Compound & Space group & System & Functional & Remark & Result \\
\hline
GaSb/In0.375Al0.625As0.875Sb0.125 on InP(001) & - & - & ML-HSE06 with spin–orbit coupling & this method failed a lab check & valence band offset ΔEv (positive if lower in In₀.₃₇₅Al₀.₆₂₅As₀.₈₇₅Sb₀.₁₂₅) 1.01 eV \\
orthorhombic W₂Rh₅Ir & Amm2, No. 38 & - & ML-DFT (r2SCAN) & - & estimated electronic band gap 0.00 eV \\
tetragonal LaCuOS & P4/nmm, No. 129 & (1 0 2) slab, from the bulk band edges & ML-DFT (r2SCAN) & - & ionization energy 3.87 eV \\
melt-quenched amorphous La₂O₃-SiO₂-Y₂O₃ (39.6 mol% La₂O₃ and 4.3 mol% Y₂O₃, balance SiO₂) & - & - & ML-DFT (r2SCAN) & a learned potential made the glass & E_form -3.46 eV/atom \\
tetragonal KCu₄S₃ & P4/mmm, No. 123 & (1 0 1) slab & ML-r2SCAN+rVV10 & - & surface energy 0.49 J/m² \\
cubic Mg₈Te₇S & F-43m, No. 216 & (3 1 1) slab & ML-DFT (r2SCAN) & - & surface energy 0.57 J/m² \\
melt-quenched amorphous HfO₂-Ta₂O₅-SiO₂ (15.9 mol% SiO₂ and 13.6 mol% Ta₂O₅, balance HfO₂) & - & - & ML-DFT (r2SCAN) & a learned potential made the glass & static dielectric constant 15.8 \\
orthorhombic Pu₂SnS₅ & P2₁2₁2, No. 18 & (0 0 1) slab, from the bulk band edges & ML-DFT (r2SCAN) & - & ionization energy 5.43 eV \\